Every entry in this file is a machine-learned estimate of what the listed functional would return, not a calculated or measured result. Some random noise has been added.

The short answer is that the estimated HSE06 pair binding energy for neutral pair from neutral constituents (positive = bound) for a Ta$_{Si}$-Ti$_{i}$ pair in sinoite (Si$_2$N$_2$O) is 1.5 eV.
System: a defect pair of a missing oxygen atom and a palladium-on-aluminum substitution in corundum (Al2O3); functional: estimated HSE06; association energy (positive if bound) for neutral pair from neutral constituents: about 3.07 eV.
[estimated HSE06] The complex binding energy (neutral pair from neutral constituents, positive if bound) for the Te-La pair (Te$_{F}$–La$_{Ca}$) in fluorite CaF$_2$ is about 4.1 eV.
Property: binding energy Eb (positive if bound) for neutral defects; system: a lanthanum–molybdenum defect pair (La_Ga–Mo_i) in zinc-blende GaP (F-43m); estimated HSE06 value: 1.1 eV.
For interstitial Ag next to interstitial Zn in cubic BAs (F-43m), we find the estimated HSE06 pair binding energy (neutral pair from neutral constituents, energy cost of separating the pair) to be 0.91 eV.
Based on estimated HSE06, the binding energy (positive means attraction) for neutral defects for a Cl_O-Sb_Ti pair in antiferrodistortive SrTiO3 is estimated at -0.01 eV.
For the neutral-pair binding energy for one As atom in place of a host S atom directly beside substitutional Sb on the S site in WS2 monolayer, the estimated HSE06 value is 1.1 eV.
